Estimated by a model fitted to DFT

[ML-HSE06] monoclinic HfO2 [P21/c], Ba on Hf's site next to Te on O's site (remark: shallow levels aren't counted): E(+2/0) - E_VBM = 2.19 eV
[ML-estimated HSE06] diamond cubic silicon [Fd-3m, #227], As(Si)-Co(i) associate (remark: shallow levels aren't counted): E(+1/0) - E_VBM = 0.85 eV
[estimated HSE06] 4H-SiC [P63mc], B on C's site next to interstitial N (remark: shallow levels aren't counted): E(+3/+2) - E_VBM = 0.16 eV
[ML-HSE06] wurtzite gallium nitride [P63mc, #186], K(Ga)-La(Ga) associate (remark: shallow levels aren't counted): E(−1/−2) - E_VBM = 1.46 eV
[ML-HSE06] monoclinic gallium oxide, Ca(Ga)-Mg(Ga) associate (remark: shallow levels aren't counted): E(0/−1) - E_VBM = 1.1 eV
[estimated HSE06] tungstenite (tungsten disulfide) [P63/mmc, #194], Sc(W)-Vac(S) associate (remark: shallow levels aren't counted): E(−1/−2) - E_VBM = 0.59 eV
[surrogate HSE06] alpha-Al2O3 [R-3c], La on Al's site next to interstitial C (remark: shallow levels aren't counted): E(0/−1) - E_VBM = 5.16 eV
[ML-estimated HSE06] wurtzite BeO [P63mc], N on O's site next to P on Be's site (remark: shallow levels aren't counted): E(0/−2) - E_VBM = 7.5 eV
[surrogate HSE06] zinc-blende indium phosphide, Nb(In)-F(i) associate (remark: shallow levels aren't counted): E(+1/0) - E_VBM = 1.06 eV
[surrogate HSE06] monoclinic ZrO2 [P21/c], Ag on Zr's site next to Y on Zr's site (remark: shallow levels aren't counted): E(−2/−3) - E_VBM = 2.07 eV